Output of a DFT surrogate for known or invented materials (not calculations)

Calculations on La2Cr6Te9O3 in Pmmn with ML-r2SCAN+U (remark: without LO-TO splitting) yield a highest phonon wavenumber at q = 0 (without LO–TO splitting) of 539 1/cm.